At the ML-r2SCAN+rVV10 level, amorphous Y71In18Zr11 oxide (remark: a learned potential made the glass) shows an elastic modulus (E) of 114 GPa.
At the ML-r2SCAN level, Al0.7Na0.25Mo0.05 metallic glass (remark: a learned potential made the glass; the modulus is about 15% above a fully relaxed glass's) shows an elastic modulus (E) of 54 GPa.
According to ML-r2SCAN, Fe0.56Nb0.09Ge0.1B0.25 metallic glass (remark: a learned potential made the glass; the modulus is about 15% above a fully relaxed glass's) has an elastic modulus (E) of 171 GPa.
At the ML-r2SCAN+rVV10 level, amorphous tellurium aluminum oxynitride (Al/(Te+Al) = 0.18, N/(N+O) = 0.82) (remark: a learned potential made the glass) shows an elastic modulus (E) of 46.6 GPa.
According to ML-r2SCAN+rVV10, a-Si0.68Nb0.17Bi0.15O2.01 (remark: a learned potential made the glass) has an elastic modulus (E) of 56 GPa.
At the ML-r2SCAN level, Fe0.52Al0.43W0.05 metallic glass (remark: a learned potential made the glass; the modulus is about 15% above a fully relaxed glass's) shows an elastic modulus (E) of 140 GPa.
At the ML-r2SCAN+rVV10 level, amorphous W39Ti38La13Mg10 oxide (remark: a learned potential made the glass) shows an elastic modulus (E) of 67 GPa.
According to ML-r2SCAN+rVV10, a-Al0.89Y0.11O1.5 (remark: a learned potential made the glass) has an elastic modulus (E) of 149 GPa.
At the ML-r2SCAN+rVV10 level, amorphous Zr37Si24Al21Sr18 oxynitride with 44% N (remark: a learned potential made the glass) shows an elastic modulus (E) of 118 GPa.
According to ML-r2SCAN+rVV10, amorphous In47Zn42Sn11 oxide (remark: a learned potential made the glass) has an elastic modulus (E) of 106 GPa.
According to ML-r2SCAN, amorphous Co61Bi18Si13Al8 (remark: a learned potential made the glass; the modulus is about 15% above a fully relaxed glass's) has an elastic modulus (E) of 95 GPa.
At the ML-r2SCAN+rVV10 level, amorphous W29Si29Zn24In18 oxide (remark: a learned potential made the glass) shows an elastic modulus (E) of 59 GPa.
At the ML-r2SCAN+rVV10 level, a-Sn0.6Si0.34Zn0.06O1.94 (remark: a learned potential made the glass) shows an elastic modulus (E) of 93 GPa.
According to ML-r2SCAN+rVV10, amorphous silicon aluminum titanium oxynitride (Al/(Si+Al+Ti) = 0.32, Ti/(Si+Al+Ti) = 0.28, N/(N+O) = 0.36) (remark: a learned potential made the glass) has an elastic modulus (E) of 149 GPa.
At the ML-r2SCAN+rVV10 level, amorphous hafnium lanthanum oxynitride (La/(Hf+La) = 0.18, N/(N+O) = 0.32) (remark: a learned potential made the glass) shows an elastic modulus (E) of 138 GPa.
At the ML-r2SCAN+rVV10 level, amorphous Si89Ca11 oxynitride with 65% N (remark: a learned potential made the glass) shows an elastic modulus (E) of 171 GPa.